ML-r2SCAN meta-GGA predicts that Sc2PtGa2 (space group P4/mbm) has a plasma energy of 3.38 eV. ML-PBEsol + SOC predicts that epsilon-Fe2N-type divanadium carbide has a room-temperature resistivity of 43.0 μΩ-cm. ML-r2SCAN+rVV10 predicts that GeSrTe2 (space group Pmc21, orthorhombic) (remark: without LO-TO splitting) has an ω_max(Γ) of 202 1/cm. ML-HSE06 + SOC gives the InAlN (In content 25%)/AlN heterojunction on a (10−10) Al0.625Ga0.375N substrate (remark: this method failed a lab check) a conduction-band offset (AlN minus In0.25Al0.75N) of 1.28 eV. ML-r2SCAN meta-GGA gives Ca2In on SiGe(110) an interfacial energy γ of -0.07 J/m². ML-r2SCAN meta-GGA predicts that 62.7HfO2–20.5Al2O3–16.9ZrO2 glass (mol%) (remark: a learned potential made the glass) has a static k value of 16.5. ML-r2SCAN meta-GGA gives AsO4RbSn (space group P21/m, monoclinic) a rigidity modulus of 11.0 GPa. ML-r2SCAN meta-GGA predicts that Mn3CrPdW (space group Fdd2) has a heat of formation of 0.03 eV atom⁻¹. ML-r2SCAN+rVV10 predicts that K2S4Si2Te (space group C2/c, monoclinic) (temperature: 300) has a mean κ_lat at 300 K with no phonon–isotope scattering (r2SCAN phonon BTE) of 0.51 W/(m·K). ML-r2SCAN meta-GGA gives Ga2InSr6 (space group Immm, orthorhombic) a plasma energy of 1.69 eV. ML-r2SCAN+U gives MnTaO3H (space group P-1) an effective mass (holes) of 8.7 m0. ML-r2SCAN with HSE06 band edges predicts that a Pt3Pb/H-terminated diamond(100) stack (remark: this method failed a lab check) has an electron Schottky barrier of 4.77 eV.